Approximate values from a learned model for possibly hypothetical materials

When Al3ZnSc4 [P-1] is calculated with ML-r²SCAN, the modulus of rigidity is 46.7 GPa.
We ran ML-r²SCAN on ZrNiN2 [P-62c] and found that its hole effective mass mp* is 1.15 m_0.
We ran ML-r²SCAN+rVV10 with HSE06 band edges on monolayer MoSSe (Se side down) on a ZrSiTe electrode (remark: this method failed a lab check) and found that its φBn is 1.32 eV.
We ran ML-HSE06 on IrNdPbLiO6 [P21] and found that its optical dielectric constant is 6.07.
We ran ML-r²SCAN on ZnGeF4 [P-1] and found that its me* is 0.96 m_0.
When Ag3UNp2Se6 [C2/m] is calculated with ML-HSE06, the predicted electronic band gap is 0.91 eV.
When La substituting for Rb (La_Rb) in AuRbH3 [I4/mmm] is calculated with ML-DD-RSH-CAM (remark: further charges may be stable), the transition level ε(0/-) measured from the VBM is 3.78 eV.
When a neutral vacancy on the Te sublattice (V_Te) in USnTe2 [P63/mmc] (Te-rich) is calculated with ML-r²SCAN, the defect formation energy is 2.77 eV.